{"compound": "Ta-Ni compound Ta₃Ni", "space_group": "No. 123", "method": "ML-r²SCAN", "atomisation energy per atom including spin-orbit effects [eV/atom]": 6.9}
{"compound": "Pd-Zn-Al compound Pd₅ZnAl₆", "space_group": "No. 10", "method": "ML-r²SCAN", "atomisation energy per atom including spin-orbit effects [eV/atom]": 4.4}
{"compound": "MnZn12Bi3", "space_group": "P4/mmm", "method": "ML-r²SCAN", "atomisation energy per atom including spin-orbit effects [eV/atom]": 1.7}
{"compound": "Sb₃PdIn₃Mg₂", "space_group": "No. 189", "method": "ML-r²SCAN", "atomisation energy per atom including spin-orbit effects [eV/atom]": 2.7}
{"compound": "Li₃Yb₂Gd₆TiAs₁₅", "space_group": "No. 63", "method": "ML-r²SCAN", "atomisation energy per atom including spin-orbit effects [eV/atom]": 4.1}
{"compound": "Ca-Ni compound Ca₅Ni₃", "space_group": "No. 193", "method": "ML-r²SCAN", "atomisation energy per atom including spin-orbit effects [eV/atom]": 3.0}
{"compound": "Y-Pd-Pt-In compound YPdPtIn", "space_group": "No. 187", "method": "ML-r²SCAN", "atomisation energy per atom including spin-orbit effects [eV/atom]": 4.9}
{"compound": "Zr-Rh-Mg-Al compound ZrRhMgAl", "space_group": "No. 216", "method": "ML-r²SCAN", "atomisation energy per atom including spin-orbit effects [eV/atom]": 4.7}